Estimates, from a fitted model

ML-estimated bulk modulus [GPa]:
TeSi(OH)6 = 33.7
Re2Ga = 272
NbSe = 142
Pt16S6.4O0.6 = 173
CsK2Fe3F10 = 60
V3CrS6 = 86
K3TiFe8 = 44.9
AlS = 31.9
BaCrTeO6 [P-31c] = 89
Al0.08Ga0.92Cl3 = 9.1
Fe1.9Mg0.1SiO4 = 143
Na2SnGe3O9 = 82
Sm6Ag2Sb2CO9 = 101
V1.25Ta0.75Al20.2 = 92
LiCaF3 = 75
TbIrAl5 = 108
In1.96Mo0.04O3 [Ia-3, No. 206] = 186
Gd2Si3O9 = 104
SrCd3O6 [Ia-3d, No. 230] = 108
SbI3.75F1.25 = 11.1
MgW0.94Mo0.06O4 = 153
Zn2BiSBr5 = 21.8
D0a TiCu3 = 139
Re0.9CoNb0.1 = 317